Estimates from a network trained on simulations for possibly hypothetical materials (not simulated directly):

Calculations on strontium calcium bromide (Sr2CaBr6) (space group P4_2/mnm) with ML-hybrid DFT (HSE06) yield a predicted band gap of 5.76 eV.
Calculations on Cd2Mg2TeS3 (space group Pmn2_1) with ML-r²SCAN+rVV10 (remark: without LO-TO splitting) yield a highest zone-center phonon frequency of 345 cm-1.
Calculations on the (001) surface of Bi-Pt-Cu compound BiPtCu (space group Pca2_1) with ML-BEEF-vdW, on RPBE's structures yield an adsorption energy of CO by BEEF-vdW of -1.02 eV.
With an ML model of the study of adsorption in HSE06 (starting from r²SCAN's structures), we obtain for the (001) surface of erbium cobalt antimonide (Er5Co2Sb) (space group I4/mcm) an adsorption energy of H by HSE06 of -0.92 eV.